Crystal  Space group  Method  Volume per atom [Å³ per atom]
Ti11Li8SnH8 (titanium lithium tin hydride)  C2/m, monoclinic  ML-DFT-r2SCAN  11.5
Y5PdSe4 (yttrium palladium selenide)  I4/mmm, tetragonal  ML-r2SCAN+rVV10  23.9
BiMn3Si  Cm, monoclinic  ML-DFT-r2SCAN  18.1
Hf5U3N6 (hafnium uranium nitride)  Fd-3m, cubic  ML-DFT-r2SCAN  14.2